Estimated by a model fitted to DFT

HfO2 (Pca21), Se on O's site next to interstitial K / estimated HSE06 (remark: shallow levels aren't counted) / (2−/3−) defect level below the bottom of the conduction band: 0.18 eV
sinoite (disilicon dinitride oxide), complex formed by a Mn-for-Si substitution and a Cl-for-N substitution (MnSi–ClN) / ML-estimated HSE06 (remark: shallow levels aren't counted) / (1+/0) defect level below the bottom of the conduction band: 3.31 eV
diamond-cubic Ge (Fd-3m), Al on Ge's site next to Co on Ge's site / ML-estimated HSE06 (remark: shallow levels aren't counted) / (0/1−) defect level below the bottom of the conduction band: 0.63 eV
wurtzite AlN (P63mc), I on N's site next to Mg on Al's site / estimated HSE06 (remark: shallow levels aren't counted) / (1+/1−) defect level below the bottom of the conduction band: 0.68 eV
4H-silicon carbide (P63mc), complex formed by a Sn-for-C substitution and a S-for-C substitution (SnC–SC) / ML-estimated HSE06 (remark: shallow levels aren't counted) / (2+/1+) defect level below the bottom of the conduction band: 0.57 eV
cubic boron nitride, complex formed by a Se-for-N substitution and a Hf-for-B substitution (SeN–HfB) / ML-predicted HSE06 (remark: shallow levels aren't counted) / (1+/0) defect level below the bottom of the conduction band: 1.91 eV
bixbyite In2O3 (Ia-3), S on O's site next to interstitial F / ML-estimated HSE06 (remark: shallow levels aren't counted) / (5+/3+) defect level below the bottom of the conduction band: 1.59 eV
corundum (alumina), aluminum divacancy (VAl–VAl) / ML-estimated HSE06 (remark: shallow levels aren't counted) / (5−/6−) defect level below the bottom of the conduction band: 5.12 eV
diamond cubic Si (Fd-3m), Ag on Si's site next to interstitial Cr / surrogate HSE06 (remark: shallow levels aren't counted) / (1+/0) defect level below the bottom of the conduction band: 0.73 eV
zinc-blende AlAs (F-43m), Na on Al's site next to Te on As's site / ML-estimated HSE06 (remark: shallow levels aren't counted) / (0/1−) defect level below the bottom of the conduction band: 1.65 eV
beta-Ga2O3 (C2/m), vacancy of Ga next to interstitial Cu / ML-HSE06 (remark: shallow levels aren't counted) / (0/1−) defect level below the bottom of the conduction band: 2.21 eV
zinc-blende SiGe, complex formed by a W-for-Si substitution and an Al-for-Ge substitution (WSi–AlGe), ordered alloy / ML-HSE06 (remark: shallow levels aren't counted) / (1+/0) defect level below the bottom of the conduction band: 0.46 eV
gallium nitride (GaN), complex formed by a H interstitial defect and the Ga self-interstitial (H_i–Ga_i) / surrogate HSE06 (remark: shallow levels aren't counted) / (4+/2+) defect level below the bottom of the conduction band: 2.29 eV
InGaZnO4 (P2/m), Se on O's site next to interstitial F, an ordered alloy / ML-estimated HSE06 (remark: shallow levels aren't counted) / (1+/1−) defect level below the bottom of the conduction band: 1.43 eV
α-quartz silica (P3221), complex formed by a Na interstitial defect and a missing O atom (Na_i–v_O) / ML-estimated HSE06 (remark: shallow levels aren't counted) / (3+/1+) defect level below the bottom of the conduction band: 6.13 eV
HfSiO4 (I41/amd), Sn on Si's site next to interstitial Hf / ML-estimated HSE06 (remark: shallow levels aren't counted) / (2−/3−) defect level below the bottom of the conduction band: 0.24 eV